Machine-learning estimates, not calculations

When P6/mmm HfB2(11-20) on Cmc21 Ca3Ti2O7(110) is calculated with estimated r²SCAN+rVV10 (remark: this method failed a lab check: work of separation), the work of separation is 2.46 J/m². We ran estimated r²SCAN+rVV10 on Pm-3m TmAu(111) on P-3m1 HfSe2(0001) (remark: this method failed a lab check: work of separation) and found that its work of separation is 1.39 J/m².